Properties predicted by machine learning for known or invented materials:

Calculations on Ga6Tb3Sr12Se2NO22 (P1, No. 1) with ML-B3LYP (remark: 4f moments left out) yield a magnetization M of 0.000 μB per atom.
With ML-rev-vdW-DF2, we obtain for SrAu4P2 (strontium gold phosphide) (R-3m, No. 166) a magnetization M of 0.000 μB per atom.